ML-DFT-r2SCAN predicts that Ni2HgPd2PtF18 (space group P21/c) has a mean LO phonon frequency ω_LO of 40.2 meV. ML-DFT-r2SCAN gives rhombohedral Ba7Ti2Nb4O21 (space group R-3m, No. 166) a mean LO phonon frequency ω_LO of 67.3 meV. ML-DFT-r2SCAN predicts that cubic LaFe3Ga4O12 (space group Im-3, No. 204) has a mean LO phonon frequency ω_LO of 69.2 meV. ML-r2SCAN+rVV10 and r2SCAN gives rhombohedral Sr3Co2CuSn3Te6Se3 (space group R3, No. 146) a mean LO phonon frequency ω_LO of 16.8 meV. ML-DFT-r2SCAN gives SrSb2(SO3)4 (space group P2/m) a mean LO phonon frequency ω_LO of 39.9 meV. ML-DFT-r2SCAN predicts that Pr(OH)3 (space group P63/m) has a mean LO phonon frequency ω_LO of 59.1 meV. ML-DFT-r2SCAN predicts that rhombohedral Mg2ScNbO6 (space group R3, No. 146) has a mean LO phonon frequency ω_LO of 86.0 meV. ML-DFT-r2SCAN predicts that orthorhombic Y2Lu2CrAgS8 (space group Cmc21, No. 36) has a mean LO phonon frequency ω_LO of 32.7 meV. ML-DFT-r2SCAN predicts that trigonal RhGeSbO6 (space group P-31c, No. 163) has a mean LO phonon frequency ω_LO of 70.4 meV. ML-DFT-r2SCAN gives orthorhombic Ga2Co2Sb2O9 (space group Pbam, No. 55) a mean LO phonon frequency ω_LO of 57.2 meV. ML-r2SCAN+rVV10 and r2SCAN gives triclinic Ac3La4RhS12 (space group P1, No. 1) a mean LO phonon frequency ω_LO of 29.4 meV. ML-r2SCAN+rVV10 and r2SCAN predicts that monoclinic Mg2ZnAs2 (space group C2/m, No. 12) has a mean LO phonon frequency ω_LO of 26.0 meV. ML-DFT-r2SCAN gives triclinic Mg3CaTa2O9 (space group P1, No. 1) a mean LO phonon frequency ω_LO of 75.3 meV. ML-DFT-r2SCAN gives triclinic TaPO4 (space group P-1, No. 2) a mean LO phonon frequency ω_LO of 78.4 meV. ML-DFT-r2SCAN predicts that monoclinic cesium ditungstate (space group P21/c, No. 14) has a mean LO phonon frequency ω_LO of 50.8 meV. ML-DFT-r2SCAN predicts that monoclinic CaW2O7 (space group P21, No. 4) has a mean LO phonon frequency ω_LO of 60.2 meV. ML-DFT-r2SCAN gives orthorhombic GdHfTaO6 (space group Cmcm, No. 63) a mean LO phonon frequency ω_LO of 73.2 meV. ML-r2SCAN+rVV10 and r2SCAN gives trigonal Bi4SnS7 (space group P-3m1, No. 164) a mean LO phonon frequency ω_LO of 25.8 meV. ML-DFT-r2SCAN gives monoclinic Lu2TaCoSe4 (space group P21/c, No. 14) a mean LO phonon frequency ω_LO of 23.0 meV. ML-r2SCAN+rVV10 and r2SCAN gives monoclinic Sr2SiTe2S2 (space group P21/m, No. 11) a mean LO phonon frequency ω_LO of 20.1 meV. ML-DFT-r2SCAN predicts that monoclinic HGaAs2O7 (space group C2, No. 5) has a mean LO phonon frequency ω_LO of 64.4 meV. ML-DFT-r2SCAN predicts that cubic LuNiSb (space group F-43m, No. 216) has a mean LO phonon frequency ω_LO of 24.4 meV. ML-DFT-r2SCAN predicts that Ra6CaZr(BiO3)6 (space group R-3) has a mean LO phonon frequency ω_LO of 45.5 meV. ML-DFT-r2SCAN gives tetragonal Zr3Ni4Bi2Sb2 (space group I-42m, No. 121) a mean LO phonon frequency ω_LO of 29.0 meV.